Machine-learning estimates, not calculations

| crystal | space group | case | functional | remark | result |
|---|---|---|---|---|---|
| 3C-SiC | - | Be_C-H_i pair | ML-predicted HSE06 | shallow levels aren't counted | transition level above valence band (0/-1) 0.89 eV |
| monoclinic HfO2 | - | complex of Sn at a site normally held by Hf and the Cr_i defect at nearest-neighbour separation | estimated HSE06 | - | energy gain upon Sn_Hf(0) + Cr_i(+1) → Sn_Hf–Cr_i(+1) 0.25 eV |
| rutile SnO2 | - | Be on the Sn site paired with a H_i interstitial | ML-predicted HSE06 | - | equilibrium binding energy at the valence band's top 0.39 eV |
| ZnTe | - | Ti_Zn-V_Zn pair carrying total charge 0, zinc-blende | ML-estimated r2SCAN | - | long-range migration barrier 1.4 eV |
| wurtzite GaN | - | Si on Ga's site next to interstitial Be | ML-estimated HSE06 | - | binding energy at E_F = the valence band's top -0.97 eV |
| β-Ga2O3 | - | K at an interstitial site adjacent to substitutional Li on the Ga site | ML-HSE06 | shallow levels aren't counted | 0/-1 thermodynamic level below the CBM 3 eV |
| hafnon, HfSiO4 | - | Be_Si-Si_O pair | ML-predicted HSE06 | - | energy released by the reaction Be_Si(-2) + Si_O(0) → Be_Si–Si_O(-2) 0.65 eV |
| C | - | Fe interstitial carrying total charge 0, diamond-cubic | estimated r2SCAN | - | diffusion barrier 1.66 eV |
| Hf0.5Zr0.5O2 in hafnia's polar orthorhombic form, with Hf and Zr in alternate (001) planes | - | nearest-neighbor pair of W at a Hf site and substitutional Al on the Hf sublattice | ML-HSE06 | shallow levels aren't counted | ε(-1/-2) referenced to the valence band edge 4.85 eV |
| cubic In2O3 | - | N_O-P_O complex | ML-HSE06 | shallow levels aren't counted | E(+2/0) − E_VBM 2.3 eV |
| cubic InP | F-43m | Al occupying one In site directly beside one Cd atom in place of a host In atom | estimated HSE06 | - | binding energy (positive if they attract) (Al_In(0) + Cd_In(-1) → Al_In–Cd_In(-1)) 0.01 eV |
| monoclinic ZrO2 | P21/c | nearest-neighbor pair of an extra, interstitial O atom and Cd in place of one Zr atom | surrogate HSE06 | shallow levels aren't counted | E(0/-2) − E_VBM 1.63 eV |
| w-AlN | - | single As atom replacing N as a nearest neighbour of the H interstitial | estimated HSE06 | - | binding energy of the pair in charge state +1 0.55 eV |
| hexagonal La2O3 | - | C on the La site paired with a Ta atom occupying a La site | ML-HSE06 | shallow levels aren't counted | ε(-1/-3) referenced to the valence band edge 4.14 eV |
| SrTiO3 | I4/mcm | interstitial Lu atoms in charge state +3, tetragonal | ML-predicted r2SCAN | - | migration enthalpy 2.09 eV |
| CuAu-type InGaAs2 | - | Mn on the In site next to a Ti atom occupying a Ga site, an ordered alloy | estimated HSE06 | - | pair binding energy at total charge 0 0.32 eV |
| Si | Fd-3m | Sr_Si-V_Si pair in the -2 charge state, diamond-cubic | ML-predicted r2SCAN | - | diffusion barrier 2.57 eV |
| alpha-quartz SiO2 | P3221 | Ba_Si substitution next to Ge substituting for Si | ML-HSE06 | - | binding energy of the pair in charge state 0 0.56 eV |
| litharge-type SnO | - | lithium substituting for tin beside an In_Sn substitution | estimated HSE06 | - | binding energy associated with In_Sn(-1) + Li_Sn(-1) + 2 h⁺ → In_Sn–Li_Sn(0) 0.18 eV |
| GaP | F-43m | nitrogen migration by the interstitial mechanism, zinc-blende, charge 0 | ML-estimated r2SCAN | - | kinetic barrier to long-range diffusion 1.37 eV |
| bromellite (BeO) | - | first-neighbour pair formed by P substituting for Be and an interstitial H atom | estimated HSE06 | - | binding energy for E_F pinned at the valence band's top -2.38 eV |
| α-Al2O3 | R-3c | nearest-neighbor pair of carbon at an aluminum site and arsenic in place of one aluminum atom | estimated HSE06 | shallow levels aren't counted | -3/-5 level below the conduction band minimum 1.5 eV |
| cubic BN | - | Y-on-B substitution with one Ta atom in place of a host B atom as its nearest neighbour | ML-HSE06 | shallow levels aren't counted | 0/-1 level relative to the VBM 5.2 eV |
| wurtzite ZnO | P63mc | Ta occupying one Zn site with Si substituting for O as its nearest neighbour | ML-estimated HSE06 | shallow levels aren't counted | transition level for +3/+2 relative to the VBM 1.74 eV |
| anatase (TiO2) | - | Nb on the Ti site next to interstitial Cl | estimated HSE06 | - | fixed-charge binding energy for Nb_Ti(+1) + Cl_i(0) → Nb_Ti–Cl_i(+1) 0.01 eV |
| quartz-type GeO2 | - | Hf on Ge's site next to S on O's site | ML-predicted HSE06 | shallow levels aren't counted | +1/0 thermodynamic level below the CBM 3.47 eV |
| zinc-blende AlAs | F-43m | nearest-neighbor pair of a Co atom at an interstitial site and P at an As site | surrogate HSE06 | - | binding energy (positive if they attract) (P_As(0) + Co_i(+1) → P_As–Co_i(+1)) 0.08 eV |
| ZrSiO4 | I41/amd | complex of a P_Si substitution and an extra, interstitial chromium atom | surrogate HSE06 | shallow levels aren't counted | transition level above valence band (+2/+1) 3.95 eV |
| zinc-blende GaAs | F-43m | Ta_Ga-V_Ga complex | ML-estimated HSE06 | - | binding energy at E_F = the conduction band's bottom 0.7 eV |